According to ML-r²SCAN, the LiBa3Ti5Ta3O21 (110) surface (Cmc2_1) has a specific surface energy of 1.07 J/m2. According to ML-r²SCAN, the (010) face of lithium ruthenate (Li2RuO3) (Pmm2) has a specific surface energy of 0.91 J/m2. At the ML-r²SCAN+rVV10 level, the KPbP3O9 (001) surface (P-1) shows a specific surface energy of 0.36 J/m2. At the ML-r²SCAN+rVV10 level, the (101) face of Co-Pt-Cu compound CoPt4Cu5 (P-1) shows a specific surface energy of 2.18 J/m2.